Throughout this document, values are a machine-learned model's estimates of what the named functional would produce, not calculations or measurements. Some random noise has been added.

Here the complex binding energy (sum of the two neutral formation energies minus that of the neutral pair) for Ta on the Ge sublattice immediately neighbouring an extra vanadium atom between lattice sites in SiGe, ordered as zinc blende (the real alloy is random) is given by ML-predicted HSE06 as 1.54 eV.
In this work, the pair binding energy (energy of the isolated neutral defects minus that of the neutral pair) for the nearest-neighbour pair of the Ru_Si substitutional defect and the Se-on-Ge substitution in SiGe, ordered as zinc blende (the real alloy is random) at the ML-predicted HSE06 level is 2.1 eV.
When Nb at a site normally held by Ge and a single Hf atom replacing Ge side by side in SiGe, ordered as zinc blende (the real alloy is random) (remark: all defects neutral) is treated with ML-predicted HSE06, the pair binding energy is 0.59 eV.
Within ML-predicted HSE06, the neutral complex binding energy for the Ca-on-Ge substitution in the first coordination shell of the Se-on-Ge substitution in germanium comes to about 2.7 eV.
For the association energy (energy released on pairing, with all species neutral) of a complex of substitutional Sn on the Ge site and the Cd-on-Ge substitution at nearest-neighbour separation in SiGe, ML-predicted HSE06 yields 0.8 eV.
Within the ML-predicted HSE06 approximation, the binding energy (cost of moving the two defects far apart, all species neutral) for W at an interstitial site and the Zr_Si substitutional defect in adjacent positions in the SiGe lattice takes the value 1.1 eV.
Method: ML-predicted HSE06; property: total binding energy; structure: a vacancy decorated with three B and one Al on adjacent substitutional sites in germanium (remark: all defects neutral); value: 0.6 eV.
ML-predicted HSE06 | the defect in Ge made by adding an interstitial Ni atom to the vacancy-centred Si3V cluster | interstitial detachment energy (cost of moving the added interstitial far from the cluster, all species neutral) | about 3.77 eV
The predicted binding energy (cost of moving the two defects far apart, all species neutral) for Zn at a site normally held by Si as a nearest neighbour of a single C interstitial in SiGe, ordered as zinc blende (the real alloy is random), using ML-predicted HSE06, is 0.84 eV.
System: the vacancy-dopant cluster Ga2Te2V in Ge (Fd-3m) (remark: all defects neutral); functional: ML-predicted HSE06; total cluster binding energy: 5.6 eV.
Density functional theory with ML-predicted HSE06 puts the pair stabilization energy (energy saved by combining two neutral defects into a neutral complex) for SiGe with an interstitial O atom sitting right next to Cd at a site normally held by Ge at 0.96 eV.
In the ML-predicted HSE06 description of a pair of adjacent defects in Si comprising Re on a host lattice site and the Ag-on-Si substitution (remark: all defects neutral), the defect-defect binding energy is about 0.5 eV.
At the ML-predicted HSE06 level, the defect-pair binding energy (all species neutral, positive for attraction) for one Li atom in an interstitial position and one Fe atom in place of a host Si atom on neighbouring sites in Si (Fd-3m) is 1.3 eV.
